Surrogate-model predictions

estimated r2SCAN+rVV10 gives the Ag₃PS₄(010)/RbNdSe₂(0001) interface an ideal work of separation (W_sep) of 0.35 J m⁻². estimated r2SCAN+rVV10 predicts that Fm-3m Li2S(110) on I-42d AgAlS2(101) has an ideal work of separation (W_sep) of 0.59 J m⁻². estimated r2SCAN+rVV10 predicts that the CuS₂(110)/Gd₃BiO₃(100) interface (remark: this method failed a lab check: work of separation) has an ideal work of separation (W_sep) of 1.87 J m⁻². estimated r2SCAN+rVV10 predicts that the Y₄C₅(110)/TiTe₂(0001) interface has an ideal work of separation (W_sep) of 1.2 J m⁻². estimated r2SCAN+rVV10 gives the SmSF(001)/Ag₂O₃(010) interface an ideal work of separation (W_sep) of 1.69 J m⁻². estimated r2SCAN+rVV10 gives F-43m SiC(110) on Cc Cu2SnS3(010) an ideal work of separation (W_sep) of 1.8 J m⁻². estimated r2SCAN+rVV10 predicts that the ZnWO₄(110)/hexagonal ZnS(0001)A interface has an ideal work of separation (W_sep) of 1.04 J m⁻². estimated r2SCAN+rVV10 gives the CaCrO₄(100)/CdTe(110) interface an ideal work of separation (W_sep) of 0.49 J m⁻². estimated r2SCAN+rVV10 gives the V₅Si₃(110)/Co₂MnSi(110) interface an ideal work of separation (W_sep) of 4.41 J m⁻². estimated r2SCAN+rVV10 gives the BaMoO₃(111)/TaS₂(0001) interface an ideal work of separation (W_sep) of 2.87 J m⁻². estimated r2SCAN+rVV10 predicts that P6322 Ni3N(0001) on P-3m1 Ni2In3(10-10) has an ideal work of separation (W_sep) of 3.34 J m⁻². estimated r2SCAN+rVV10 gives the Ta₃S₂(010)/Sc₂Se₃(001) interface (remark: this method failed a lab check: work of separation) an ideal work of separation (W_sep) of 0.35 J m⁻². estimated r2SCAN+rVV10 gives the Nb₄O₅(201)/Mo₃Si(111) interface an ideal work of separation (W_sep) of 3.15 J m⁻². estimated r2SCAN+rVV10 predicts that the Sc₂O₃(100)/SrS(100) interface has an ideal work of separation (W_sep) of 0.82 J m⁻². estimated r2SCAN+rVV10 gives Pm-3m YAg(110) on I4/m Nb4N5(100) an ideal work of separation (W_sep) of 2.71 J m⁻². estimated r2SCAN+rVV10 predicts that the LaYO₃(100)/PtP₂(100) interface has an ideal work of separation (W_sep) of 1.53 J m⁻².